Surrogate-model predictions

Within estimated r²SCAN+rVV10, an Ag₃Sn(001)/Bi₄Se₃(0001) stack is found to have a work of separation of 0.62 J/m².
Within estimated r²SCAN+rVV10, P63/mmc Tl(10-10) on C2/m TaTe2(20-1) is found to have a work of separation of 0.67 J/m².
Pm-3m Ti3AlN(100) on Fm-3m Na2Se(111) was studied in estimated r²SCAN+rVV10 (remark: this method failed a lab check: work of separation), where its work of separation equals 0.6 J/m².
Within estimated r²SCAN+rVV10, an YRh₂(111)/Ti₅Al₂C₃(0001) stack is found to have a work of separation of 3.82 J/m².
Within estimated r²SCAN+rVV10, a ZrGe(010)/Ta₃Al₂C(100) stack is found to have a work of separation of 3.18 J/m².
Within estimated r²SCAN+rVV10, a ZrTe₂(0001)/HfS₂(0001) stack (remark: this method failed a lab check: work of separation) is found to have a work of separation of 0.25 J/m².
Within estimated r²SCAN+rVV10, a Ca₂Ta₂O₇(100)/SiO₂(001) [P4₁2₁2] stack is found to have a work of separation of 2.6 J/m².
a SrNbO₃(010)/Pt(100) stack was studied in estimated r²SCAN+rVV10, where its work of separation equals 3.61 J/m².